Approximate values from a learned model for possibly hypothetical materials (not first-principles results):

ML-r2SCAN+rVV10 predicts that non-crystalline B42C30N28 (2.855 g/cc) (remark: a learned potential made the glass) has a per-atom formation energy of -0.22 eV/atom. ML-RPBE gives a (0001) slab of hexagonal CGa2Ta2 (P6_3/mmc) an E_ad of H using RPBE of -0.37 eV.